## CuScTi11O24 [P21/m], scandium-site bismuth (Bi_Sc)
ML-DD-RSH-CAM results
remark: further charges may be stable
transition level above valence band (+1/0): 1.33 eV

## Zn4TeSe3 [Cc], tellurium antisite on the zinc site (Te_Zn)
ML-r²SCAN+rVV10 with HSE06 band edges results
remark: further charges may be stable
transition level above valence band (+1/0): 0.76 eV

## Bi2Se2S [R3m], selenium-site phosphorus (P_Se)
ML-r²SCAN+rVV10 with HSE06 band edges results
remark: further charges may be stable
transition level above valence band (+1/0): 0.21 eV

## NaMg3Zn2InS7 [I-42m], indium-site vacancy (V_In)
ML-r²SCAN with HSE06 band edges results
remark: further charges may be stable
transition level above valence band (+1/0): 1.32 eV

## Ga2SbP [P-4m2], antimony antisite on the gallium site (Sb_Ga)
ML-DFT-HSE06 results
remark: further charges may be stable
transition level above valence band (+1/0): 0.64 eV

## Cd2Zn2TeSe3 [C2], selenium-site sulfur (S_Se)
ML-r²SCAN+rVV10 with HSE06 band edges results
remark: further charges may be stable
transition level above valence band (+1/0): 0.01 eV

## Al2Sn(BO3)2F2 [I41/amd], oxygen-site chlorine (Cl_O)
ML-r²SCAN with HSE06 band edges results
remark: further charges may be stable
transition level above valence band (+1/0): 3.62 eV

## La2Y15Sc3Te12S18 [P-3], yttrium-site magnesium (Mg_Y)
ML-DFT-HSE06 results
remark: further charges may be stable
transition level above valence band (+1/0): 0.20 eV

## MnB31N32 [P-43m], interstitial hydrogen (H_i)
ML-DFT-HSE06 results
remark: further charges may be stable
transition level above valence band (+1/0): 2.03 eV

## LaSb3O9 [C2/m], oxygen-site vacancy (V_O)
ML-DFT-HSE06 results
remark: further charges may be stable
transition level above valence band (+1/0): 2.49 eV

## TlCd(NO2)3 [R3], oxygen-site fluorine (F_O)
ML-DFT-HSE06 results
remark: further charges may be stable
transition level above valence band (+1/0): 0.95 eV

## Ba3Si2As4 [C2/c], arsenic-site tellurium (Te_As)
ML-DFT-HSE06 results
remark: further charges may be stable
transition level above valence band (+1/0): 1.33 eV